Machine-learning estimates, not calculations

[ML-predicted HSE06] bulk 2H-WS2, mobile interstitial Sn in the +2 charge state: hopping barrier for long-range diffusion = 1.42 eV
[ML-predicted r2SCAN] WSe2, S_int [0], bulk 2H: kinetic barrier to long-range diffusion = 1.04 eV
[estimated r2SCAN] 4H-SiC, Co on the C site paired with a C vacancy in charge state 0: activation energy for migration = 4.01 eV
[ML-HSE06] C, +3 state of As_int, diamond-cubic: hopping barrier for long-range diffusion = 4.14 eV
[surrogate r2SCAN] GaAs, interstitially diffusing Co, q = +2, zinc-blende: migration enthalpy = 0.5 eV
[ML-estimated r2SCAN] SiGe (F-43m), +1 state of Bi_i, ordered zinc-blende: energy barrier for diffusion (excluding formation) = 1.44 eV
[ML-predicted HSE06] ZnO, Pt interstitial with charge +2, wurtzite: kinetic barrier to long-range diffusion = 1.32 eV
[ML-r2SCAN] bixbyite Y2O3, vacancy-assisted Na on Y sites (with V_Y) [-5]: migration barrier = 2.31 eV